Surrogate-model predictions

{"formula": "HfRu(110) [Pm-3m] grown on Cr5B3(101) [I4/mcm]", "xc": "ML-r²SCAN+rVV10", "ideal work of separation (W_sep) [J/m^2]": 4.85}
{"formula": "Pt3Si(11-1) [C2/m] grown on Al(111) [Fm-3m]", "xc": "ML-r²SCAN+rVV10", "ideal work of separation (W_sep) [J/m^2]": 3.74}
{"formula": "GaAs(110) [F-43m] grown on KBr(110) [Fm-3m]", "xc": "ML-r²SCAN+rVV10", "ideal work of separation (W_sep) [J/m^2]": 0.25}
{"formula": "P63/mmc Cr2AlC(0001) on Im-3m Ta(110)", "xc": "ML-r²SCAN+rVV10", "ideal work of separation (W_sep) [J/m^2]": 5.55}
{"formula": "CsICl2(01-12) [R-3m] grown on ZnGeP2(101) [I-42d]", "xc": "ML-r²SCAN+rVV10", "ideal work of separation (W_sep) [J/m^2]": 0.61}
{"formula": "Fm-3m Co(111) on Cmcm YGe3(001)", "xc": "ML-r²SCAN+rVV10", "ideal work of separation (W_sep) [J/m^2]": 2.91}
{"formula": "Pt2Si(100) [I4/mmm] grown on BaAg5(0001) [P6/mmm]", "xc": "ML-r²SCAN+rVV10", "ideal work of separation (W_sep) [J/m^2]": 2.37}
{"formula": "HfO2(010) [Pbca] grown on La2TiO5(100) [Pnma]", "xc": "ML-r²SCAN+rVV10", "ideal work of separation (W_sep) [J/m^2]": 2.34}